compound; space group; theory; heat of formation [eV/atom]
RuPt6Zn; P4/mmm; ML-DFT (PBEsol); -0.16
Ca7Tl3Ti2; Cmmm, No. 65; ML-r2SCAN meta-GGA; -0.21
Y8Ge5Te; Pmmn, No. 59; ML-r2SCAN meta-GGA; -1.06
TiNi2Ge2; Cmcm, No. 63; ML-r2SCAN meta-GGA; -0.40
Ba5Sc2O10; Cc, No. 9; ML-r2SCAN meta-GGA; -2.85
Ta2BiMo2As; P-4m2, No. 115; ML-r2SCAN meta-GGA; -0.07
Na6Mg5Ga; Cmmm, No. 65; ML-r2SCAN meta-GGA; 0.04
Ni2Mo2Pd2Pt3Rh8; Cm; ML-r2SCAN meta-GGA; -0.12
CdSr(BO3)F; Cm, No. 8; ML-r2SCAN meta-GGA; -2.69
CrRuNi4; Pmma, No. 51; ML-SCAN; 0.07
Sn2GeO4; Pnnm, No. 58; ML-r2SCAN meta-GGA; -1.55
Hf18Sb2Ir3Au; R-3m, No. 166; ML-r2SCAN meta-GGA; -0.46
Y7Ta7Al2Si14Ir; P2/m, No. 10; ML-r2SCAN meta-GGA; -0.72
Zr6Sc15Nb5Zn6Fe16; P-6m2, No. 187; ML-r2SCAN meta-GGA; -0.09
C15H17NO4; Cmcm, No. 63; ML-HSE06 hybrid DFT; -0.24
Mn2CrO6; P42/mnm, No. 136; ML-r2SCAN meta-GGA; -2.04